Mg2OsO4 [Imma] | ML-r²SCAN | energy by which FM order is favored over the best competing order: -25 meV per magnetic atom
Mo3ScC4 [R-3m] | ML-r²SCAN | energy by which FM order is favored over the best competing order: -2 meV per magnetic atom
LaNi2Si2N [I4/mmm] | ML-r²SCAN | energy by which FM order is favored over the best competing order: 0 meV per magnetic atom
Al2NiGa [Fm-3m] | ML-r²SCAN | energy by which FM order is favored over the best competing order: 4 meV per magnetic atom
ZnCr2Se3S [Imm2] | ML-r²SCAN | energy by which FM order is favored over the best competing order: 7 meV per magnetic atom
CoWO3(SeO4) [Cmc2_1] | ML-r2SCAN+U+rVV10 | energy by which FM order is favored over the best competing order: -7 meV per magnetic atom
Co3RhPt2 [P4/mmm] | ML-r²SCAN | energy by which FM order is favored over the best competing order: 36 meV per magnetic atom
NbV3PbO9 [R-3c] | ML-r²SCAN | energy by which FM order is favored over the best competing order: 2 meV per magnetic atom